# Values estimated by a neural network for real and hypothetical materials

Sc4NiRh3 (P4/mmm) by ML-r2SCAN meta-GGA → minimum plasma frequency 4.24 eV
monoclinic La3Mg4Ru4 (Pm) by ML-r2SCAN meta-GGA → minimum plasma frequency 1.67 eV
monoclinic Sc3FeSn3 (C2/m) by ML-r2SCAN meta-GGA → minimum plasma frequency 1.35 eV
monoclinic Y4RhCl5 (C2/m) by ML-r2SCAN+rVV10 → minimum plasma frequency 0.47 eV